Fm-3m PaN(100) on P42/m PdS(101) was studied in ML-r2SCAN+rVV10, where its shortest distance across equals 2.54 Å. cubic magnesium aluminate (110) with a cubic BaNbO3(110) overlayer was studied in ML-r2SCAN+rVV10, where its shortest distance across equals 1.77 Å. Within ML-r2SCAN+rVV10, rhombohedral calcium carbonate (21-34) with an α-Pt2Si(100) overlayer is found to have a shortest distance across of 1.81 Å. Within ML-r2SCAN+rVV10, chalcopyrite zinc tin antimonide (110) with a rhombohedral CuRhO2(10-14) overlayer is found to have a shortest distance across of 1.97 Å. Within ML-r2SCAN+rVV10, cubic gallium phosphide (110) with a cubic gallium phosphide (100) overlayer is found to have a shortest distance across of 2.29 Å. cubic barium stannate (110) with a cubic lanthanum(111) overlayer was studied in ML-r2SCAN+rVV10, where its shortest distance across equals 2.25 Å. Within ML-r2SCAN+rVV10, orthorhombic antimony selenide (101) with a fcc silver(110) overlayer is found to have a shortest distance across of 2.61 Å. Within ML-r2SCAN+rVV10, orthorhombic barium titanate (100) with a monoclinic boron carbide (010) overlayer is found to have a shortest distance across of 1.39 Å. Within ML-r2SCAN+rVV10, orthorhombic barium zinc fluoride (010) with a fergusonite gadolinium niobate (010) overlayer is found to have a shortest distance across of 2.40 Å. Fm-3m NaI(100) on Fm-3m CaF2(111) was studied in ML-r2SCAN+rVV10, where its shortest distance across equals 2.35 Å. NiAs-type rhodium monotelluride (10-10) with a hexagonal zinc(10-11) overlayer was studied in ML-r2SCAN+rVV10, where its shortest distance across equals 2.58 Å. Im-3m Mo(110) on P6/mmm YCo5(11-21) was studied in ML-r2SCAN+rVV10, where its shortest distance across equals 2.47 Å.